tetragonal KMg<sub>30</sub>AlO<sub>32</sub> (P4/mmm, #123) by ML-r²SCAN -> electronic permittivity by r2SCAN 2.93
rhombohedral SnNb<sub>2</sub>O<sub>6</sub> (R3, #146) by ML-HSE06 -> electronic permittivity 5.00
K2TaSbO6 (Fm-3m) by ML-r²SCAN -> electronic permittivity by r2SCAN 4.23
orthorhombic Ba<sub>2</sub>ZnSe<sub>3</sub> (Pnma, #62) by ML-r²SCAN and r²SCAN+rVV10 -> electronic permittivity 5.60
orthorhombic BaSi<sub>6</sub>O<sub>8</sub> (Imm2, #44) by ML-HSE06 -> electronic permittivity 3.45
ZnSnO2 (P3m1) by ML-r²SCAN -> electronic permittivity by r2SCAN 5.53
Rb2Pb2Si2O7 (P-1) by ML-HSE06, on the structure from r²SCAN -> electronic permittivity in HSE06 3.04
orthorhombic In<sub>2</sub>MoWO<sub>8</sub> (Cmmm, #65) by ML-r²SCAN+U and HSE06 -> electronic permittivity 5.05
cubic Mg<sub>6</sub>ZrO<sub>8</sub> (Fm-3m, #225) by ML-r²SCAN -> electronic permittivity 3.18
orthorhombic Sc<sub>3</sub>AlSe<sub>6</sub> (P2<sub>1</sub>2<sub>1</sub>2, #18) by ML-r²SCAN -> electronic permittivity by r2SCAN 8.1
Li2AgCuS2 (Ibam) by ML-r²SCAN -> electronic permittivity by r2SCAN 5.68
monoclinic BaY<sub>2</sub>SnSe<sub>6</sub> (Cm, #8) by ML-r²SCAN -> electronic permittivity by r2SCAN 6.63
tetragonal RhTaO<sub>4</sub> (I4<sub>1</sub>md, #109) by ML-HSE06 -> electronic permittivity 6.12
cubic Y<sub>9</sub>Sc<sub>4</sub>SbS<sub>21</sub> (Fd-3m, #227) by ML-HSE06 -> electronic permittivity 5.96
monoclinic LuAl<sub>3</sub>Pb<sub>4</sub>O<sub>14</sub> (P2<sub>1</sub>, #4) by ML-r²SCANh -> electronic permittivity 4.82
monoclinic MnZn(VO<sub>4</sub>)<sub>2</sub> (P2<sub>1</sub>/m, #11) by ML-HSE06 -> electronic permittivity 5.05
triclinic Gd<sub>5</sub>Tl<sub>5</sub>Mo<sub>4</sub>W<sub>6</sub>O<sub>40</sub> (P1, #1) by ML-r²SCAN -> electronic permittivity by r2SCAN 3.72
C18H14ClNO3 (P21) by ML-r²SCANh -> electronic permittivity 2.87
monoclinic Cd<sub>2</sub>Si<sub>3</sub>Se<sub>6</sub>S<sub>2</sub> (P2, #3) by ML-HSE06 -> electronic permittivity 5.51
BiCuF6 (R-3) by ML-r²SCAN and HSE06 -> electronic permittivity 3.94
hexagonal Li<sub>5</sub>BiTe (P6<sub>3</sub>/mmc, #194) by ML-r²SCAN -> electronic permittivity 6.84
AgCuF₂Sr₂Te₂ (P-4m2) by ML-HSE06 -> electronic permittivity 5.48
monoclinic TiP<sub>4</sub>O<sub>12</sub> (C2/c, #15) by ML-r²SCAN0 -> electronic permittivity 2.73
tetragonal Cu(C<sub>2</sub>H<sub>8</sub>N<sub>2</sub>)(C<sub>2</sub>O<sub>4</sub>) (P4mm, #99) by ML-r²SCAN+rVV10 and HSE06 -> electronic permittivity 2.56
CsGeAt3 (R3m) by ML-HSE06 -> electronic permittivity 8.3
orthorhombic LiZn(SO<sub>4</sub>)F (Pnma, #62) by ML-HSE06 -> electronic permittivity 2.48
CaZnOSe (Cmcm) by ML-r²SCAN -> electronic permittivity by r2SCAN 5.18
Li5ReN4 (Pmmn) by ML-HSE06 -> electronic permittivity 4.21
rhombohedral BDySb<sub>2</sub>O<sub>6</sub> (R3, #146) by ML-r²SCAN -> electronic permittivity 3.86
tetragonal NaBiGeS<sub>4</sub> (P4/nnc, #126) by ML-r²SCAN and r²SCAN+rVV10 -> electronic permittivity 6.55
triclinic ZrV<sub>2</sub>Si<sub>2</sub>H<sub>4</sub>O<sub>13</sub> (P-1, #2) by ML-r²SCAN+U and HSE06 -> electronic permittivity 3.00
FrAsH (P3m1) by ML-r²SCAN -> electronic permittivity 4.32